Surrogate-model predictions

Calculations on TiSe2(0001) [P-3m1]/YB12(111) [Fm-3m] with ML-predicted r2SCAN+rVV10 yield a W_sep of 0.7 J/m^2.

With ML-predicted r2SCAN+rVV10, we obtain for Sb2Te(0001) [P-3m1]/RuAl(111) [Pm-3m] a W_sep of 3.4 J/m^2.

With ML-predicted r2SCAN+rVV10, we obtain for an Al(001) coating on Ti-terminated Ti2SnC(0001) (remark: this method has passed no lab check, and failed one on pairs that react) a W_sep of 4 J/m^2.

Calculations on Ir(111) [Fm-3m]/ZnV2O6(10-1) [C2/m] with ML-predicted r2SCAN+rVV10 (remark: this method failed a lab check: work of separation) yield a W_sep of 1.2 J/m^2.

With ML-predicted r2SCAN+rVV10, we obtain for Ni2Ge(001) [Pnma]/LiOH(001) [P4/nmm] (remark: this method failed a lab check: work of separation) a W_sep of 0.6 J/m^2.

Calculations on HfB12(111) [Fm-3m]/PrMg2(111) [Fd-3m] with ML-predicted r2SCAN+rVV10 yield a W_sep of 3.9 J/m^2.

With ML-predicted r2SCAN+rVV10, we obtain for Pd3Te2(010) [Cmcm]/ScVO4(101) [I4_1/amd] (remark: this method failed a lab check: work of separation) a W_sep of 0.7 J/m^2.

Calculations on Fm-3m Ca(111) on Pm-3m VRh3(111) with ML-predicted r2SCAN+rVV10 yield a W_sep of 2.7 J/m^2.

With ML-predicted r2SCAN+rVV10, we obtain for In(110) [I4/mmm]/TiSi(210) [Pnma] a W_sep of 1.4 J/m^2.

Calculations on P-3m1 SiTe2(10-10) on P213 PdGa(110) with ML-predicted r2SCAN+rVV10 yield a W_sep of 1.4 J/m^2.

Calculations on Au(111) [Fm-3m]/ZnCl2(100) [Pna2_1] with ML-predicted r2SCAN+rVV10 (remark: this method failed a lab check: work of separation) yield a W_sep of 0.7 J/m^2.

With ML-predicted r2SCAN+rVV10, we obtain for Ir(111) [Fm-3m]/TaNi3(010) [Pmmn] a W_sep of 5.4 J/m^2.

With ML-predicted r2SCAN+rVV10, we obtain for a Sb(0001) coating on Sn-terminated Zr2SnC(0001) (remark: this method has passed no lab check, and failed one on pairs that react) a W_sep of 0.8 J/m^2.

With ML-predicted r2SCAN+rVV10, we obtain for a Mg(0001) coating on Mg-terminated MgB2(0001) (remark: this method has passed no lab check, and failed one on pairs that react) a W_sep of 1.5 J/m^2.

Calculations on Fm-3m KI(100) on Fm-3m LiCl(100) with ML-predicted r2SCAN+rVV10 yield a W_sep of 0.2 J/m^2.

With ML-predicted r2SCAN+rVV10, we obtain for Hf3Ge(100) [P4_2/n]/TbMg(100) [Pm-3m] a W_sep of 3 J/m^2.